Surrogate-model predictions for possibly hypothetical materials (not calculations):

| Formula | Symmetry | System | Functional | Remark | Result |
|---|---|---|---|---|---|
| YF3 | Pnma | O on F's site, in the growth that favours it most | ML-r2SCAN with HSE06 band edges | further charges may be stable | formation energy with Fermi level at valence band top (charge +1) -0.42 eV |
| BaSc2Al3 | P6/mmm | - | ML-DFT (r2SCAN) | - | reflectance (633 nm) 54.9 % |
| a-N0.69Si0.31 (2.624 g/cm3) | - | - | ML-r2SCAN with HSE06's shift | a learned potential made the glass; this method failed a lab check | refractive index at 633 nm 2.021 |
| AlYGeO5 | C2/c | - | ML-DFT (r2SCAN) | - | electron density of states mass 0.44 m_e |
| MgLiSb | P6_3mc | at 300 K | ML-r2SCAN+rVV10 | - | median lifetime (heat carriers) 10.6 ps |
| Ga4Mg4Ca3 | Immm | - | ML-DFT (r2SCAN) | - | elastic constant (C11) 70 GPa |
| TiN(001)/CuAlO2(01−12) interface | - | - | ML-r2SCAN+rVV10 | this method failed a lab check | contact angle 110 degrees |
| CaCo2Tc2Ni9O22 | Pc | - | ML-hybrid DFT (HSE06) | - | lead of parallel spins over the best other order -23 meV per magnetic atom |